Ta0.64Ga0.32Bi0.04O2.14 glass by ML-r2SCAN+rVV10 (remark: a learned potential made the glass) -> ΔEf -2.70 eV per atom
Ga0.06Si0.2Te0.74 glass by ML-r2SCAN+rVV10 (remark: a learned potential made the glass) -> ΔEf 0.01 eV per atom
Mg12V4As3S11 (I4/mmm) by ML-r2SCAN+rVV10 -> predicted energy gap 0.04 eV
monolayer GeS in contact with Pb(100) by ML-r2SCAN+rVV10 with HSE06 band edges (remark: this method failed a lab check) -> n-type SBH 0.88 eV
Na6Mo2PW6Cl29 (Fmm2) by ML-r2SCAN+U+rVV10 (remark: without LO-TO splitting) -> maximum zone-center phonon frequency (no LO-TO splitting) 411 cm⁻¹
Ba2Zn2P2O (P6_3/mmc), neutral V_Ba center, under barium-rich conditions by ML-DFT (r2SCAN) -> E_form 4.87 eV
Li7VAl7Si8 (F-43m) by ML-DFT (r2SCAN) -> ρ(300 K) 69 micro-ohm cm
Ru3Y on amorphous SiO2 by ML-DFT (r2SCAN) (remark: a learned potential made the glass) -> rigid work of separation 1.87 J m-2
TiN(001) on MgGa2O4(001) (spinel structure) by ML-r2SCAN+rVV10 with HSE06 band edges -> n-type SBH 0.45 eV
RuCd2H6 (R-3), (0001) face by ML-DFT (r2SCAN) -> surface energy σ 0.14 J m-2
ZnTiO3 (R3c), W on Ti's site by an ML model of the study of a defect (r2SCAN, against HSE06's band edges) (remark: further charges may be stable) -> defect formation energy at mid-gap under the most favorable growth conditions -1.23 eV
PtY on amorphous HfSiO4 by ML-DFT (r2SCAN) (remark: a learned potential made the glass) -> rigid work of separation 1.91 J m-2